Estimates from a network trained on simulations for possibly hypothetical materials (not calculations)

Task: estimate the ML-r2SCAN meta-GGA result for Cu4P4S2Y3 (space group I4/mmm).
Answer: C_abs/V of a small sphere in water (400–700 nm) 12.9 μm²/μm³

Q: What does ML-r²SCAN+rVV10 give for Fm-3m ThP(100) on Fm-3m PbTe(100)?
A: The minimum atom–atom distance between film and substrate is 3.14 angstrom.

Q: What does ML-r2SCAN meta-GGA give for CdNiP (space group P63/mmc)?
A: The optical reflectivity R at 550 nm is 45.1 %.

Task: estimate the ML-r2SCAN meta-GGA result for Br6O18Rb2Zr (space group R-3).
Answer: largest phonon DOS gap 211 cm⁻¹

Q: What does ML-r2SCAN meta-GGA give for La2Pd3AgSn4 (space group P-4m2)?
A: The ε″(633 nm) is 13.7.

Q: What does ML-r2SCAN meta-GGA give for As3C2Mo7 (space group Cmmm)?
A: The cohesive energy Ec is 5.44 eV/atom.

Q: What does ML-r2SCAN meta-GGA give for MnGe3 (manganese germanide) (space group P4/mmm)?
A: The ν is 0.251.

Q: What does ML-r2SCAN meta-GGA give for Ta2O5 (tantalum pentoxide) (space group Cmcm)?
A: The frequency of the highest longitudinal optical (LO) mode at the Γ point is 989 cm⁻¹.

Task: estimate the ML-r2SCAN meta-GGA result for TiB (titanium monoboride) (space group Cmcm).
Answer: cohesive energy Ec 6.37 eV/atom

Task: estimate the ML-r²SCAN+U result for O32Te7V8W (space group Pbam).
Answer: calculated density 5.45 g/cc

Q: What does ML-r2SCAN meta-GGA give for Mn2TePN (space group Cmmm)?
A: The lowest plasma frequency ωp is 1.03 eV.

Task: estimate the ML-r²SCAN+rVV10 result for the Ti3InN(100)/HoAs(100) interface.
Answer: ΔΦ (Ti3InN relative to HoAs) -0.35 eV